Output of a DFT surrogate for possibly hypothetical materials (not first-principles results)

monoclinic Tl2Se3(100) slab (space group C2/c, No. 15), from the bulk band edges by ML-r2SCAN+rVV10 → ionization energy 4.66 eV
ML PbI2 contacted by Ru(10-11) by ML-r2SCAN+rVV10 with HSE06 band edges (remark: this method failed a lab check) → electron barrier 0.38 eV
glassy In0.58Sn0.32Ga0.1O1.66 by ML-r2SCAN+rVV10 (remark: a learned potential made the glass) → density 6.66 g/cm³
CaCo2Ge2 (space group I4/mmm), Co and Ge on each other's sites, charge: 0 by ML-DFT (r2SCAN) → energy to exchange two nearby atoms 2.55 eV